1. Cd2 Cr3 Mn3 O15 V2 (Amm2, No. 38): ML-r²SCAN+U and HSE06 static dielectric constant κ 14.4
2. amorphous Ge$_{0.15}$Si$_{0.06}$Te$_{0.79}$: ML-r²SCAN+rVV10 (remark: a learned potential made the glass) energy of formation 0.07 eV per atom
3. O4 Pb1 W1 (I4$_{1}$/amd, No. 141), (101) surface plane: ML-r2SCAN ionization energy 6.20 eV
4. Bi1 K1 La3 O24 Rb3 Se8 (P2$_{1}$/m, No. 11): ML-r²SCAN+rVV10 m$_{e}$* 3.6 mₑ
5. CoAl(110) bonded to polar orthorhombic hafnia-type ZrO$_{2}$(210): ML-r²SCAN+rVV10 with HSE06 band edges barrier height Φ$_{Bn}$ 1.86 eV
6. cubic BaF$_{2}$(111)/SiC(110) (F-43m) heterojunction: ML-r²SCAN+rVV10 with HSE06 band edges valence band offset (BaF$_{2}$ relative to SiC) -4.94 eV
7. amorphous Hf$_{0.89}$H$_{0.11}$ (2.272 g/cm3): ML-r2SCAN (remark: a learned potential made the glass) total dielectric constant (electronic + ionic) 16.5
8. Bi2 O1 S2 (P-1, No. 2), point defect $\mathrm{S_{Bi}}$, under the most favorable growth conditions for the defect: ML-r²SCAN+rVV10 with HSE06 band edges (remark: further charges may be stable) formation energy for E$_{F}$ in the middle of the band gap 1.62 eV
9. amorphous Si$_{0.38}$Ca$_{0.31}$Al$_{0.31}$O$_{1.54}$: ML-r2SCAN (remark: a learned potential made the glass) total dielectric constant (electronic + ionic) 7.9
10. TaAu (Pmma), neutral Ta vacancy, Ta-rich: ML-r2SCAN energy of formation 1.78 eV
11. Cs4 O4 Os1 (C2/m, No. 12): ML-r²SCAN+U estimated energy gap 1.03 eV
12. Nb (P6/mmm), dilute Mn solute: ML-r2SCAN enthalpy of dissolution of the solute from its elemental form 0.14 eV